Wherever a method is named below, the value is a machine-learned estimate of what it would give, not a calculation or measurement. Some random noise has been added.

The short answer is that the surrogate HSE binding energy E_b for neutral pair from neutral constituents (energy cost of separating the pair) for the Te_O-V_Cu associate in cuprite Cu2O is about 1.1 eV.
For Co$_{\mathrm{i}}$–N$_{\mathrm{i}}$ in rutile (TiO$_2$), the surrogate HSE binding energy (neutral pair from neutral constituents, isolated defects minus complex) is 3.4 eV.
The complex binding energy for neutral pair from neutral constituents (positive means attraction) for the Ni–S complex (Ni_Ga–S_O) in monoclinic Ga2O3, according to surrogate HSE, is about 0.9 eV.
Question: For a film of Ag(001) on BaF2(111) with 7.1e14 S atoms per square centimetre at the interface (remark: not checked against measurements), what is the relaxed film-substrate work of separation in surrogate r²SCAN? Answer: 0.0 J/m2.
In this work, the complex binding energy (neutral defects, energy released on pairing) for vanadium at a substitutional site neighboring beryllium at a substitutional site in α-germanium at the surrogate HSE level is about 0.5 eV.
With surrogate HSE, the defect-pair binding energy for a pair of adjacent defects in MoSe2 monolayer comprising Si at a site normally held by Se and one O atom in place of a host Se atom (remark: all defects neutral) is about 0.1 eV.
With the surrogate r²SCAN functional, the best-site segregation energy (interface minus semiconductor interior) for interstitial Cu in the interfacial region of La2Ni3/Si(110) (remark: an idealized interface) works out to -1.4 eV.
The surrogate HSE value of the complex binding energy for neutral defects (energy cost of separating the pair) for interstitial Sc next to interstitial W in HfSiO4 (I41/amd) is 0.3 eV.
The surrogate HSE functional places the pairing energy for neutral pair from neutral constituents (positive means attraction) for Ru on Zn's site next to interstitial B in wurtzite ZnO (P63mc) at 2.3 eV.
For F on Ge's site next to interstitial Ni in zinc-blende SiGe (F-43m, an ordered alloy), the association energy (positive if bound) for neutral defects expected from surrogate HSE is about 2.2 eV.
The short answer is that the surrogate HSE pair binding energy for neutral pair from neutral constituents (> 0 is attractive) for P on O's site next to Se on O's site in ceria (CeO2) (Fm-3m) is about 0.8 eV.
If surrogate r²SCAN is used for the a-HfO1.22N0.52/SiGe(100) interface with Mg on the Si sublattice (remark: an idealized interface; a learned potential made the glass), the resulting segregation energy (best interface site versus semiconductor bulk, negative values favour pile-up) is about -1.66 eV.
